According to ML-r²SCAN+rVV10 with HSE06 band edges, a tetragonal Cu2CdSnTe4(101)/tetragonal Pb2ZrTiO6(100) [perovskite (110)] stack has a valence offset (film less substrate) of 2.20 eV.
At the ML-r²SCAN+rVV10 level, rhombohedral RbSmSe2(11-20) on top of orthorhombic ScAlO3(100) (remark: this method failed a lab check) shows a work of separation of 0.85 J/m².
According to ML-r2SCAN meta-GGA, ThPd (space group P4/mmm) has a phonon-limited resistivity at 300 K of 18.2 μΩ cm.
According to ML-r²SCAN+rVV10 with HSE06 band edges, ML ZrNCl contacted by TaS2 (remark: this method failed a lab check) has an electron barrier of 1.51 eV.